These calculated values have been blurred a little, so none is exact

approximate HSE06 gives a La vacancy defect (Vac$_{La}$) in rhombohedral LaAlO$_{3}$ a (1+/0) level relative to the valence band maximum of -0.25 eV.
approximate HSE06 gives the Nb-Ca pair (Nb$_{Zr}$–Ca$_{Zr}$) in m-ZrO$_{2}$ (remark: the host may rearrange around Ca_Zr(0)) a pair binding energy (positive means attraction) for neutral defects of 2.42 eV.